Estimates from a network trained on simulations for possibly hypothetical materials.

## BaMgSeS (R3m, rhombohedral)
ML-r2SCAN+rVV10 results
splitting of the top two valence bands: 0.05 eV

## Pb3GeS4 (Pmn21, orthorhombic)
ML-r2SCAN+rVV10 results
splitting of the top two valence bands: 0.01 eV

## AgTa2O6 (Pbcn, orthorhombic)
ML-r²SCAN results
splitting of the top two valence bands: 0.00 eV

## HfMo2O8 (P-31c)
ML-r2SCAN+rVV10 results
splitting of the top two valence bands: 0.00 eV

## BiGa2S4 (P4/nnc, tetragonal)
ML-r2SCAN+rVV10 results
splitting of the top two valence bands: 0.00 eV

## Rb3MgCd2F9 (P-3m1, trigonal)
ML-r²SCAN results
splitting of the top two valence bands: 0.00 eV

## CsCu2NbTe4 (Pna21, orthorhombic)
ML-r2SCAN+rVV10 results
splitting of the top two valence bands: 0.00 eV

## C6H18Br3SrO3S3 (P-1, triclinic)
ML-r2SCAN+rVV10 results
splitting of the top two valence bands: 0.04 eV